Estimates for ideal, clean interfaces

| formula | theory | remark | result |
|---|---|---|---|
| Pd4Se(100)/HfH2(101) junction | ML-predicted r2SCAN+rVV10 | - | work of separation per unit area 3.4 J/m2 |
| rock-salt NbN(100)/Ag3Sn(001) junction | ML-predicted r2SCAN+rVV10 | - | work of separation per unit area 1.3 J/m2 |
| Fm-3m Cu(100) on Pm-3m CuAu3(100) | ML-predicted r2SCAN+rVV10 | - | work of separation per unit area 3.2 J/m2 |
| Pm-3m CoAl(110) on P21/m HfS3(001) | ML-predicted r2SCAN+rVV10 | this method failed a lab check: work of separation | work of separation per unit area 1.2 J/m2 |
| NiSb2(010)/tetragonal BaTiO3(100) junction | ML-predicted r2SCAN+rVV10 | this method failed a lab check: work of separation | work of separation per unit area 0.7 J/m2 |
| NbO(100)/ZrS(001) junction | ML-predicted r2SCAN+rVV10 | - | work of separation per unit area 1.6 J/m2 |
| Ti2N(110)/Ti(10-10) junction | ML-predicted r2SCAN+rVV10 | - | work of separation per unit area 4.6 J/m2 |
| NiSi2(111)/Pt(110) junction | ML-predicted r2SCAN+rVV10 | - | work of separation per unit area 4.4 J/m2 |
| Co(0001) on diamond-structured C(001) | ML-predicted r2SCAN+rVV10 | this method failed its lab check | interface separation energy 3.6 J/m2 |
| Mg(10-11)/Mo3Ga(100) junction | ML-predicted r2SCAN+rVV10 | - | work of separation per unit area 2.6 J/m2 |
| Rh(001) on VSi2(0001) (C40 structure) | ML-predicted r2SCAN+rVV10 | this method has passed no lab check, and failed one on pairs that react | interface separation energy 5.5 J/m2 |
| PtSb(10-10)/Co2AlSi2(0001) junction | ML-predicted r2SCAN+rVV10 | - | work of separation per unit area 1.5 J/m2 |
| Nb2C(201)/RbSmO2(0001) junction | ML-predicted r2SCAN+rVV10 | this method failed a lab check: work of separation | work of separation per unit area 0.5 J/m2 |
| Mo3B2(100)/AlAs(110) junction | ML-predicted r2SCAN+rVV10 | this method failed a lab check: work of separation | work of separation per unit area 2.6 J/m2 |
| Cu(100)/TbHg(110) junction | ML-predicted r2SCAN+rVV10 | - | work of separation per unit area 2.7 J/m2 |
| ZrNi3(0001)/CuGaS2(103) junction | ML-predicted r2SCAN+rVV10 | this method failed a lab check: work of separation | work of separation per unit area 2.6 J/m2 |
| Ti(0001)/InF3(0001) junction | ML-predicted r2SCAN+rVV10 | this method failed a lab check: work of separation | work of separation per unit area 4.3 J/m2 |
| NbP(001)/Ti2O3(01-12) junction | ML-predicted r2SCAN+rVV10 | - | work of separation per unit area 2.7 J/m2 |
| Th(110)/SrNb4O6(001) junction | ML-predicted r2SCAN+rVV10 | - | work of separation per unit area 1.9 J/m2 |
| NiSi(111)/Ag(100) junction | ML-predicted r2SCAN+rVV10 | - | work of separation per unit area 2.4 J/m2 |
| PmPo(100)/FePt(001) junction | ML-predicted r2SCAN+rVV10 | - | work of separation per unit area 2.5 J/m2 |
| YP(100)/ScPdSb(100) junction | ML-predicted r2SCAN+rVV10 | this method failed a lab check: work of separation | work of separation per unit area 1.2 J/m2 |
| NiAl(110) on PbF2(110) | ML-predicted r2SCAN+rVV10 | this method failed a lab check: a work of adhesion's change between two substrates | interface separation energy 0.9 J/m2 |
| HfRu(100)/SrHfO3(001) junction | ML-predicted r2SCAN+rVV10 | this method failed a lab check: work of separation | work of separation per unit area 2.5 J/m2 |
| Al4C3(0001)/Mg4Ta2O9(0001) junction | ML-predicted r2SCAN+rVV10 | - | work of separation per unit area 0.8 J/m2 |
| ZrS(001)/MgAg(110) junction | ML-predicted r2SCAN+rVV10 | - | work of separation per unit area 0.8 J/m2 |
| WN(0001)/TiSi(001) junction | ML-predicted r2SCAN+rVV10 | - | work of separation per unit area 5.4 J/m2 |
| PtIn2(111)/Bi2Te2Se(0001) junction | ML-predicted r2SCAN+rVV10 | this method failed a lab check: work of separation | work of separation per unit area 0.6 J/m2 |
| LaCu2(10-10)/InAs(111)A junction | ML-predicted r2SCAN+rVV10 | this method failed a lab check: work of separation | work of separation per unit area 2 J/m2 |
| Be(0001) on diamond-structured C(001) | ML-predicted r2SCAN+rVV10 | this method failed its lab check | interface separation energy 3 J/m2 |
| Hf(0001)/Pt3Si(10-1) junction | ML-predicted r2SCAN+rVV10 | - | work of separation per unit area 5.1 J/m2 |
| P63/mmc Zr(10-11) on Fd-3m ZnAl2O4(110) | ML-predicted r2SCAN+rVV10 | this method failed a lab check: work of separation | work of separation per unit area 2.6 J/m2 |